crystal	space group	system	theory	remark	result
ZrO2 with a W3Si metal gate	-	-	ML-r2SCAN	a learned potential made the glass	unrelaxed work of separation 2.2 J/m²
Cd3InAlO6	R3m	-	ML-r2SCAN	-	hole mass 2.5 m_e
Nb3Ga(111)	Pm-3n	-	ML-r2SCAN	-	work function 3.8 eV
Cr(110) on NaTaO3(120) (orthorhombic perovskite structure)	-	-	ML-r²SCAN+rVV10 with HSE06 band edges	-	electron barrier 0.0 eV
As9RuCl2OF	Pmn21	-	ML-r²SCAN+rVV10	-	hole mass 1.4 m_e
Ti5V2Ir	Fmm2	-	ML-r2SCAN	-	energy of formation -0.2 eV/atom
Mn2V9P3SO27	P-1	-	ML-HSE06	-	predicted band gap 1.9 eV
Mn3V6Zn18Si2Ge6(10-10)	P-62m	-	ML-RPBE	-	adsorption energy of H by RPBE -0.4 eV
NbC (100)/monolayer Bi2Se3	-	-	ML-r²SCAN+rVV10	-	unrelaxed work of separation 0.7 J/m²
Al72PO72N23	P3m1	-	ML-HSE06	-	predicted band gap 4.3 eV
ScAuIn2(100)	P4/mmm	-	ML-r2SCAN	-	surface energy 1.0 J/m2
InGaAs2 (110)/IrGe interface	-	-	ML-r²SCAN with HSE06 band edges	this method failed a lab check	electron barrier 0.0 eV
bilayer of PdC2N2S2	-	-	ML-r²SCAN+rVV10	this method failed a lab check	work of separation 0.23 J/m²
BaBiO3 (barium bismuthate)	C2/m	(111) surface plane	ML-r2SCAN	-	surface energy 0.6 J/m2
crystalline MoTa on amorphous HfO2 with 4.5 O/nm² between them	-	-	ML-r2SCAN	a learned potential made the glass; this method failed a lab check	effective work function 4.1 eV
Na3PSe4	Pmn21	interstitial P	an ML model of the study of a defect (r²SCAN, against HSE06's band edges)	further charges may be stable	defect's formation energy in mid-gap, under the growth that favours it 2.1 eV